ML-r2SCAN with HSE06's shift predicts that amorphous tantalum zirconium aluminum oxide (Zr/(Ta+Zr+Al) = 0.08, Al/(Ta+Zr+Al) = 0.07) (remark: a learned potential made the glass; this method failed a lab check) has a predicted band gap energy by the Tauc method of 4.71 eV.
ML-r2SCAN with HSE06's shift gives amorphous Si-Hf-B-O-N (cation ratio Si:Hf:B = 90:5:5, N/(N+O) = 0.42) (remark: a learned potential made the glass; this method failed a lab check) a predicted band gap energy by the Tauc method of 4.61 eV.
ML-r2SCAN with HSE06's shift predicts that amorphous As–S (32 at.% As and 68 at.% S) (remark: a learned potential made the glass; this method failed a lab check) has a predicted band gap energy by the Tauc method of 2.18 eV.
ML-r2SCAN with HSE06's shift gives amorphous Ge23Y28Se49 (remark: a learned potential made the glass; this method failed a lab check) a predicted band gap energy by the Tauc method of 1.77 eV.
ML-r2SCAN with HSE06's shift gives amorphous germanium titanium oxide (Ge0.8Ti0.2O2) (remark: a learned potential made the glass; this method failed a lab check) a predicted band gap energy by the Tauc method of 4.91 eV.
ML-r2SCAN with HSE06's shift predicts that amorphous Ge–Sb–Se (11 at.% Ge, 40 at.% Sb and 49 at.% Se) (remark: a learned potential made the glass; this method failed a lab check) has a predicted band gap energy by the Tauc method of 0.87 eV.
ML-r2SCAN with HSE06's shift predicts that amorphous In–Te–Se (65 at.% In, 23 at.% Te and 12 at.% Se) (remark: a learned potential made the glass; this method failed a lab check) has a predicted band gap energy by the Tauc method of 0.36 eV.
ML-r2SCAN with HSE06's shift predicts that amorphous SiAlTiBOx (Si:Al:Ti:B = 36:29:22:13) (remark: a learned potential made the glass; this method failed a lab check) has a predicted band gap energy by the Tauc method of 4.53 eV.
ML-r2SCAN with HSE06's shift gives amorphous La-Al-Hf-O-N (cation ratio La:Al:Hf = 46:35:19, N/(N+O) = 0.65) (remark: a learned potential made the glass; this method failed a lab check) a predicted band gap energy by the Tauc method of 3.12 eV.
ML-r2SCAN with HSE06's shift predicts that amorphous Si-La-B-Zr-O-N (cation ratio Si:La:B:Zr = 59:21:15:5, N/(N+O) = 0.16) (remark: a learned potential made the glass; this method failed a lab check) has a predicted band gap energy by the Tauc method of 5.18 eV.
ML-r2SCAN with HSE06's shift gives amorphous GaLaSrNbOx (Ga:La:Sr:Nb = 48:24:23:5) (remark: a learned potential made the glass; this method failed a lab check) a predicted band gap energy by the Tauc method of 4.54 eV.
ML-r2SCAN with HSE06's shift predicts that amorphous Al-B-Si-O-N (cation ratio Al:B:Si = 38:34:28, N/(N+O) = 0.5) (remark: a learned potential made the glass; this method failed a lab check) has a predicted band gap energy by the Tauc method of 4.99 eV.
ML-r2SCAN with HSE06's shift gives amorphous BSiCaOx (B:Si:Ca = 66:22:12) (remark: a learned potential made the glass; this method failed a lab check) a predicted band gap energy by the Tauc method of 7.33 eV.
ML-r2SCAN with HSE06's shift gives amorphous YTaOx (Y:Ta = 56:44) (remark: a learned potential made the glass; this method failed a lab check) a predicted band gap energy by the Tauc method of 5.02 eV.
ML-r2SCAN with HSE06's shift gives amorphous zirconium hafnium tellurium oxide (Hf/(Zr+Hf+Te) = 0.28, Te/(Zr+Hf+Te) = 0.17) (remark: a learned potential made the glass; this method failed a lab check) a predicted band gap energy by the Tauc method of 4.34 eV.
ML-r2SCAN with HSE06's shift predicts that amorphous Ta89As11 oxide (remark: a learned potential made the glass; this method failed a lab check) has a predicted band gap energy by the Tauc method of 4.65 eV.
ML-r2SCAN with HSE06's shift gives amorphous silicon magnesium phosphorus oxide (Mg/(Si+Mg+P) = 0.09, P/(Si+Mg+P) = 0.02) (remark: a learned potential made the glass; this method failed a lab check) a predicted band gap energy by the Tauc method of 7.27 eV.
ML-r2SCAN with HSE06's shift predicts that amorphous bismuth silicon oxide (Si/(Bi+Si) = 0.11) (remark: a learned potential made the glass; this method failed a lab check) has a predicted band gap energy by the Tauc method of 3.19 eV.
ML-r2SCAN with HSE06's shift predicts that amorphous lanthanum sodium oxide (Na/(La+Na) = 0.18) (remark: a learned potential made the glass; this method failed a lab check) has a predicted band gap energy by the Tauc method of 4.68 eV.
ML-r2SCAN with HSE06's shift gives amorphous ZrHfTaOx (Zr:Hf:Ta = 67:28:5) (remark: a learned potential made the glass; this method failed a lab check) a predicted band gap energy by the Tauc method of 5.04 eV.
ML-r2SCAN with HSE06's shift gives amorphous germanium bismuth oxide (Bi/(Ge+Bi) = 0.14) (remark: a learned potential made the glass; this method failed a lab check) a predicted band gap energy by the Tauc method of 4.72 eV.
ML-r2SCAN with HSE06's shift gives amorphous La68Zr28Al4 oxide (remark: a learned potential made the glass; this method failed a lab check) a predicted band gap energy by the Tauc method of 5.15 eV.
ML-r2SCAN with HSE06's shift gives amorphous TeTiBOx (Te:Ti:B = 39:36:25) (remark: a learned potential made the glass; this method failed a lab check) a predicted band gap energy by the Tauc method of 3.75 eV.
ML-r2SCAN with HSE06's shift gives amorphous aluminum silicon titanium oxide (Si/(Al+Si+Ti) = 0.14, Ti/(Al+Si+Ti) = 0.04) (remark: a learned potential made the glass; this method failed a lab check) a predicted band gap energy by the Tauc method of 4.41 eV.
ML-r2SCAN with HSE06's shift predicts that amorphous zirconium silicon oxide (Si/(Zr+Si) = 0.34) (remark: a learned potential made the glass; this method failed a lab check) has a predicted band gap energy by the Tauc method of 5.36 eV.
ML-r2SCAN with HSE06's shift predicts that amorphous Ca–Ge–Se (52 at.% Ca, 22 at.% Ge and 26 at.% Se) (remark: a learned potential made the glass; this method failed a lab check) has a predicted band gap energy by the Tauc method of 2.01 eV.
ML-r2SCAN with HSE06's shift predicts that amorphous NbWTiSnOx (Nb:W:Ti:Sn = 56:22:13:9) (remark: a learned potential made the glass; this method failed a lab check) has a predicted band gap energy by the Tauc method of 4.03 eV.
ML-r2SCAN with HSE06's shift predicts that amorphous In-Sn-Ga-O (cation ratio In:Sn:Ga = 52:37:11) (remark: a learned potential made the glass; this method failed a lab check) has a predicted band gap energy by the Tauc method of 2.16 eV.
ML-r2SCAN with HSE06's shift gives amorphous As48Ge24Se28 (remark: a learned potential made the glass; this method failed a lab check) a predicted band gap energy by the Tauc method of 0.94 eV.
ML-r2SCAN with HSE06's shift gives amorphous Si80Cu15B5 oxide (remark: a learned potential made the glass; this method failed a lab check) a predicted band gap energy by the Tauc method of 5.13 eV.
ML-r2SCAN with HSE06's shift predicts that amorphous Sn–Te–Se (50 at.% Sn, 39 at.% Te and 11 at.% Se) (remark: a learned potential made the glass; this method failed a lab check) has a predicted band gap energy by the Tauc method of 0.46 eV.
ML-r2SCAN with HSE06's shift gives amorphous B-O-N (N/(N+O) = 0.41) (remark: a learned potential made the glass; this method failed a lab check) a predicted band gap energy by the Tauc method of 5.30 eV.